Estimated by a model fitted to DFT

Compound	Symmetry	System	Functional	Result
monoclinic HfO2	P21/c	Re at a site normally held by Hf next to one Si atom in place of a host Hf atom	ML-estimated HSE06	fixed-charge binding energy (q = 0) 0.13 eV
wurtzite AlN	P63mc	Fe_Al substitutional defect paired with interstitial Cr at nearest-neighbour distance	surrogate HSE06	binding energy in the neutral charge state 2.07 eV